ML estimates for known or invented materials.

Q: What does ML-GGA-PBEsol give for YThAlIr (R-3m)?
A: The electron-phonon resistivity at 300 K is 75 micro-ohm cm.

Task: estimate the ML-r2SCAN meta-GGA result for CePtIn (P-62m).
Answer: electron-phonon resistivity at 300 K 73 micro-ohm cm

Task: estimate the ML-r2SCAN meta-GGA result for Ca3NiZn (C2/m).
Answer: electron-phonon resistivity at 300 K 30.5 micro-ohm cm

Q: What does ML-r2SCAN meta-GGA give for TiNi2Pd3 (Cmmm)?
A: The electron-phonon resistivity at 300 K is 16.8 micro-ohm cm.

Q: What does ML-r2SCAN meta-GGA give for Na5Ge3 (P63/mcm)?
A: The electron-phonon resistivity at 300 K is 77 micro-ohm cm.

Task: estimate the ML-GGA-PBEsol result for MgCrSe2 (P4/mmm).
Answer: electron-phonon resistivity at 300 K 36.5 micro-ohm cm

Task: estimate the ML-r2SCAN meta-GGA result for CaZr6Zn10 (Pm-3m).
Answer: electron-phonon resistivity at 300 K 68 micro-ohm cm

Q: What does ML-r2SCAN meta-GGA give for SAg4 (I4/m)?
A: The electron-phonon resistivity at 300 K is 19.6 micro-ohm cm.

Task: estimate the ML-GGA-PBEsol result for Eu3Ni2Ge6Pt4 (Cm).
Answer: electron-phonon resistivity at 300 K 48 micro-ohm cm

Task: estimate the ML-r2SCAN meta-GGA result for TiV2Cu (P4/nmm).
Answer: electron-phonon resistivity at 300 K 61 micro-ohm cm

Task: estimate the ML-r2SCAN meta-GGA result for Ag3PdGa4 (R3).
Answer: electron-phonon resistivity at 300 K 18.0 micro-ohm cm

Task: estimate the ML-r2SCAN meta-GGA result for CsSr4Cu6Au2 (P4/mmm).
Answer: electron-phonon resistivity at 300 K 21.2 micro-ohm cm

Task: estimate the ML-r2SCAN meta-GGA result for La3Co4Ge4 (Immm).
Answer: electron-phonon resistivity at 300 K 120 micro-ohm cm

Task: estimate the ML-PBEsol with spin–orbit coupling result for TaNi3 (I4/mmm).
Answer: electron-phonon resistivity at 300 K 10.6 micro-ohm cm

Task: estimate the ML-r2SCAN meta-GGA result for La5AsSe4 (I4/mmm).
Answer: electron-phonon resistivity at 300 K 25.3 micro-ohm cm

Task: estimate the ML-r2SCAN meta-GGA result for Sr4Cu8Sb5P2 (P212121).
Answer: electron-phonon resistivity at 300 K 48 micro-ohm cm

Task: estimate the ML-r2SCAN meta-GGA result for Ca2Th2Ti3Mn3Si2 (R-3m).
Answer: electron-phonon resistivity at 300 K 103 micro-ohm cm

Q: What does ML-r2SCAN meta-GGA give for ThB4 (P4/mbm)?
A: The electron-phonon resistivity at 300 K is 10.2 micro-ohm cm.

Q: What does ML-r2SCAN meta-GGA give for VMn2NiP2 (Pmc21)?
A: The electron-phonon resistivity at 300 K is 127 micro-ohm cm.

Q: What does ML-r2SCAN meta-GGA give for Be5B12 (R3m)?
A: The electron-phonon resistivity at 300 K is 23.0 micro-ohm cm.

Task: estimate the ML-r2SCAN meta-GGA result for Cu4Sb (I4/m).
Answer: electron-phonon resistivity at 300 K 9.7 micro-ohm cm

Task: estimate the ML-r2SCAN meta-GGA result for Ni2Sn3 (P-3m1).
Answer: electron-phonon resistivity at 300 K 11.4 micro-ohm cm

Task: estimate the ML-r2SCAN meta-GGA result for ThAu2Ga2 (P4/nmm).
Answer: electron-phonon resistivity at 300 K 27.6 micro-ohm cm

Task: estimate the ML-r2SCAN meta-GGA result for Hf2CS (P3m1).
Answer: electron-phonon resistivity at 300 K 17.5 micro-ohm cm

Task: estimate the ML-PBEsol with spin–orbit coupling result for Sr16La2Cr3Sn6 (P63/mmc).
Answer: electron-phonon resistivity at 300 K 198 micro-ohm cm

Q: What does ML-r2SCAN meta-GGA give for Y9Sc18Zn3Si3O2 (Cmm2)?
A: The electron-phonon resistivity at 300 K is 198 micro-ohm cm.

Q: What does ML-PBEsol with spin–orbit coupling give for AcAuSb2 (P4/nmm)?
A: The electron-phonon resistivity at 300 K is 36.0 micro-ohm cm.

Q: What does ML-r2SCAN meta-GGA give for SrPt5 (P6/mmm)?
A: The electron-phonon resistivity at 300 K is 17.0 micro-ohm cm.

Task: estimate the ML-r2SCAN meta-GGA result for W3Sn (Pm-3n).
Answer: electron-phonon resistivity at 300 K 19.0 micro-ohm cm

Task: estimate the ML-r2SCAN meta-GGA result for Ta5N6 (P63/mcm).
Answer: electron-phonon resistivity at 300 K 133 micro-ohm cm

Q: What does ML-r2SCAN meta-GGA give for Ba2V4AsN (P21/m)?
A: The electron-phonon resistivity at 300 K is 91 micro-ohm cm.

Task: estimate the ML-PBEsol with spin–orbit coupling result for Y4RhSeS2 (P2/m).
Answer: electron-phonon resistivity at 300 K 65 micro-ohm cm